- amorphous Ge41In15S30Te14: ML-r2SCAN+rVV10 (remark: a learned potential made the glass) density (d) 4.8 g/cm³
- Sr5Ge3 on 4H-SiC(0001): ML-DFT (r2SCAN) interface energy 1.7 J/m^2